Surrogate-model predictions

* α-quartz SiO2 (space group P3221), vacancy of Si next to interstitial K: ML-estimated HSE06 binding energy (positive if they attract) (v_Si(0) + K_i(+1) → v_Si–K_i(+1)) 1.13 eV
* alpha-Al2O3 (space group R-3c), Lu on Al's site next to Zr on Al's site: ML-predicted HSE06 binding energy (positive if they attract) (Lu_Al(+1) + Zr_Al(+1) → Lu_Al–Zr_Al(+2)) -0.12 eV
* 4H-silicon carbide (space group P6<sub>3</sub>mc, hexagonal), vanadium substituting for Si adjacent to Ta substituting for C: estimated HSE06 binding energy (positive if they attract) (Fermi level at the valence band's top) 0.44 eV
* zinc-blende GaAs (space group F-43m), Li on Ga's site next to a vacancy of Ga: surrogate HSE06 binding energy (positive if they attract) (Li_Ga(-2) + v_Ga(0) → Li_Ga–v_Ga(-2)) 0.49 eV
* monoclinic hafnium dioxide (space group P2<sub>1</sub>/c, monoclinic), P-Fe pair (P<sub>Hf</sub>–Fe<sub>Hf</sub>): ML-predicted HSE06 binding energy (positive if they attract) (Fe_Hf(-2) + P_Hf(-1) → Fe_Hf–P_Hf(-3)) 0.06 eV
* diamond-cubic Ge (space group Fd-3m), Al on Ge's site next to Te on Ge's site: ML-HSE06 binding energy (positive if they attract) (between neutral defects) 1.59 eV
* monoclinic ZrO2 (space group P21/c), Ca on Zr's site next to Se on O's site: ML-estimated HSE06 binding energy (positive if they attract) (between neutral defects) 2.34 eV
* periclase (magnesia), Re-N pair (Re<sub>Mg</sub>–N<sub>O</sub>): estimated HSE06 binding energy (positive if they attract) (Fermi level at mid-gap) 2.14 eV
* HZO (space group Pc, monoclinic), Li-In pair (Li<sub>i</sub>–In<sub>Zr</sub>), long-range-ordered alloy: estimated HSE06 binding energy (positive if they attract) (In_Zr(-1) + Li_i(+1) → In_Zr–Li_i(0)) 0.38 eV
* hexagonal boron nitride, vanadium interstitial adjacent to Ga substituting for B: ML-estimated HSE06 binding energy (positive if they attract) (between neutral defects) 2.37 eV
* alpha-gallium(III) nitride, O-Ga pair (O<sub>i</sub>–Ga<sub>i</sub>): estimated HSE06 binding energy (positive if they attract) (Ga_i(+3) + O_i(0) → Ga_i–O_i(+3)) 1.11 eV
* monoclinic gallia, Ge-B pair (Ge<sub>Ga</sub>–B<sub>Ga</sub>): ML-estimated HSE06 binding energy (positive if they attract) (between neutral defects) 0.08 eV
* IGZO (space group P2/m, monoclinic), Fe-B pair (Fe<sub>In</sub>–B<sub>Ga</sub>), long-range-ordered alloy: estimated HSE06 binding energy (positive if they attract) (B_Ga(+1) + Fe_In(+1) → B_Ga–Fe_In(+2)) -0.06 eV
* wurtzite aluminum nitride, O-I pair (O<sub>N</sub>–I<sub>N</sub>): ML-estimated HSE06 binding energy (positive if they attract) (Fermi level at mid-gap) -0.77 eV
* 2H-molybdenum(IV) sulfide (space group P6<sub>3</sub>/mmc, hexagonal), Cl-As pair (Cl<sub>i</sub>–As<sub>S</sub>): ML-estimated HSE06 binding energy (positive if they attract) (As_S(-1) + Cl_i(0) → As_S–Cl_i(-1)) 0.35 eV
* 2H-tungsten diselenide, Sr-Ca pair (Sr<sub>W</sub>–Ca<sub>W</sub>): ML-HSE06 binding energy (positive if they attract) (Ca_W(-1) + Sr_W(0) → Ca_W–Sr_W(-1)) 1.61 eV